# Output of a DFT surrogate for known or invented materials (not simulated directly)

We ran ML-HSE06 + spin-orbit coupling on the InGaAs (In content 37.5%)/Al₀.₆₂₅Ga₀.₃₇₅As₀.₁₂₅Sb₀.₈₇₅ heterojunction on InP(001) (remark: this method failed a lab check) and found that its hole barrier from In₀.₃₇₅Ga₀.₆₂₅As into Al₀.₆₂₅Ga₀.₃₇₅As₀.₁₂₅Sb₀.₈₇₅ is -0.45 eV.

When Mo₂N in contact with InAs(100) is calculated with ML-DFT-r2SCAN, the specific interface energy γ_i is 1.01 J m-2.

We ran ML-DFT-r2SCAN on Zr₂Nb₂C₃ (zirconium niobium carbide) (space group R3̄m) and found that its bulk modulus K is 226 GPa.

We ran ML-r2SCAN+rVV10 on amorphous B60Ni28Al9Sc3 oxide (remark: a learned potential made the glass) and found that its density ρ is 2.80 g/cc.